{"formula": "PtTe/single-layer MoSe2 contact", "xc": "ML-r²SCAN+rVV10 with HSE06 band edges", "remark": "this method failed a lab check", "electron barrier [eV]": 1.0}
{"formula": "Sb(01-12)/single-layer MoSSe (S side down) contact", "xc": "ML-r²SCAN+rVV10 with HSE06 band edges", "remark": "this method failed a lab check", "electron barrier [eV]": 0.2}
{"formula": "monolayer HfS2 on IrTe2", "xc": "ML-r²SCAN+rVV10 with HSE06 band edges", "remark": "this method failed a lab check", "electron barrier [eV]": 0.3}
{"formula": "monolayer InSe on W(100)", "xc": "ML-r²SCAN+rVV10 with HSE06 band edges", "remark": "this method failed a lab check", "electron barrier [eV]": 1.1}